To the reader: each result here is what a machine-learned model estimates the named functional would give, not a calculation or measurement. Some random noise has been added.

Property: impurity-modified work of separation; system: Si-ended V3Si(111) (A15 structure) covered first with an amount of Mn equivalent to 0.35 ML and then with TiN(001) (remark: this method has passed no lab check, and failed one on pairs that react); estimated r2SCAN+rVV10 value: 3.14 J/m2.
Note on Y(0001) bonded to MgO(001) (rock salt structure) with 4.0 atoms of S per square nanometre in between (remark: not checked against measurements): relaxed adhesion energy (work per area to split the interface, minimized over which surface keeps the impurity) with estimated r2SCAN is 0.1 J/m2.
In estimated r2SCAN, the relaxed film-substrate work of separation associated with Cu(111) on MnP-type NiGe(210) with 2.0 C atoms per square nanometre between them (remark: not checked against measurements) is about 2.2 J/m².
Method: estimated r2SCAN; property: work of separation (relaxed separated slabs minus the joined interface, per unit area, with the impurity on its preferred side); structure: V(110)/LiTaO3(10-10) (lithium niobate structure) with 3/4 ML of Ti between film and substrate (remark: not checked against measurements); value: 2.4 J/m2.
Question: For Rh(111)/HfO2(001) (tetragonal zirconia structure) with 0.58 ML of N between film and substrate (remark: this method failed a lab check: a work of adhesion's change between two substrates), what is the relaxed separation energy per unit area in estimated r2SCAN+rVV10? Answer: 0.6 J/m2.
